Estimated by a model fitted to DFT

ML-predicted r2SCAN+rVV10 run on VIr3(100)/hexagonal MoS2(0001) stack (remark: this method failed a lab check: work of separation) finished: work of separation = 2.18 J/m²
ML-predicted r2SCAN+rVV10 run on NbPd3(001)/TiIr3(110) stack finished: work of separation = 5.87 J/m²
ML-predicted r2SCAN+rVV10 run on Ni(001)/orthorhombic perovskite-structured SrHfO3(001) (remark: this method failed a lab check: a work of adhesion's change between two substrates) finished: work of separation = 1.78 J/m²
ML-predicted r2SCAN+rVV10 run on NaRhO2(0001)/Si(110) stack finished: work of separation = 0.92 J/m²